Estimated by a model fitted to DFT

tetragonal strontium titanate, Cl atom occupying an O lattice site complexed with a Zr atom occupying a Sr lattice site by ML-HSE (remark: shallow levels aren't counted) → transition level above valence band (+2/+1) 3.26 eV
zinc-blende Si0.5Ge0.5, S atom occupying a Ge lattice site complexed with a Ge-site vacancy, an ordered alloy by estimated HSE (remark: shallow levels aren't counted) → transition level above valence band (0/-1) 0.73 eV
h-BN (P63/mmc), Ca on B's site next to Si on B's site by ML-estimated HSE (remark: shallow levels aren't counted) → transition level above valence band (0/-1) 4.17 eV
rutile germanium dioxide, interstitial Li atom complexed with an interstitial N atom by estimated HSE (remark: shallow levels aren't counted) → transition level above valence band (+1/0) 1.9 eV
θ-alumina (No. 12), Be atom occupying an Al lattice site complexed with a Mn atom occupying an Al lattice site by ML-predicted HSE (remark: shallow levels aren't counted) → transition level above valence band (0/-1) 2.35 eV
CaF2 (calcium fluoride) (No. 225), interstitial Cu atom complexed with the F self-interstitial by estimated HSE (remark: shallow levels aren't counted) → transition level above valence band (+1/0) 3.81 eV
wurtzite aluminum nitride, In atom occupying an Al lattice site complexed with a W atom occupying an Al lattice site by surrogate HSE (remark: shallow levels aren't counted) → transition level above valence band (+2/+1) 2.47 eV
wurtzite zinc oxide (No. 186), C atom occupying a Zn lattice site complexed with a Zr atom occupying a Zn lattice site by ML-estimated HSE (remark: shallow levels aren't counted) → transition level above valence band (+4/+2) 1.32 eV
monoclinic hafnium oxide, Lu atom occupying a Hf lattice site complexed with a Mg atom occupying a Hf lattice site by ML-HSE (remark: shallow levels aren't counted) → transition level above valence band (+2/+1) 0.17 eV
sinoite (disilicon dinitride oxide), S atom occupying an O lattice site complexed with a Si-site vacancy by estimated HSE (remark: shallow levels aren't counted) → transition level above valence band (0/-2) 3.25 eV
InGaZnO4 (IGZO) (No. 10), Al atom occupying a Ga lattice site complexed with a Mg atom occupying an In lattice site, an ordered alloy by ML-HSE (remark: shallow levels aren't counted) → transition level above valence band (0/-1) 0.47 eV
cubic diamond (carbon), As substitutional complexed with a Bi substitutional by ML-predicted HSE (remark: shallow levels aren't counted) → transition level above valence band (+2/+1) 1.86 eV